Machine-learning estimates, not calculations

Calculations on the Fe–Nb complex (Fe_Zr–Nb_Zr) in m-zirconium(IV) oxide with surrogate hybrid DFT (HSE06) (remark: shallow levels aren't counted) yield a (-1/-2) double acceptor level above the valence band of 4.24 eV.
With surrogate hybrid DFT (HSE06), we obtain for the N–Ta complex (N_O–Ta_Ce) in ceria (ceric oxide) (remark: shallow levels aren't counted) a (+6/+5) transition level above the valence band of 1.15 eV.